Compound	Symmetry	Method	Result
SrCa2(PO4)2	No. 14	ML-r2SCAN+U and HSE06	ion-clamped dielectric constant 2.64
Ni2MgF6	No. 58	ML-r2SCAN and HSE06	ion-clamped dielectric constant 2.19
RbYO2	No. 166	ML-r2SCANh	ion-clamped dielectric constant 3.31
Sr4OI6	P63mc	ML-r2SCAN	high-frequency dielectric constant ε∞ (r2SCAN) 3.89
KIn3Te2S3	No. 136	ML-r2SCAN	high-frequency dielectric constant ε∞ (r2SCAN) 5.75
AgBiRuO4	No. 53	ML-HSE06, on the structure from r2SCAN	ion-clamped dielectric constant 7.45
SrGe2O5	P-1	ML-HSE06	ion-clamped dielectric constant 3.42
Na6BeZn2I12	No. 5	ML-HSE06	ion-clamped dielectric constant 3.34
Rb2CsPTe4	Iba2	ML-r2SCAN	high-frequency dielectric constant ε∞ (r2SCAN) 4.93
manganese difluoride (MnF2)	No. 12	ML-r2SCAN+U+rVV10 and HSE06	ion-clamped dielectric constant 2.28
OsSb2Te5	No. 15	ML-r2SCAN+U and HSE06	ion-clamped dielectric constant 19.9
MnCrTeO6	P-31c	ML-HSE06	ion-clamped dielectric constant 5.48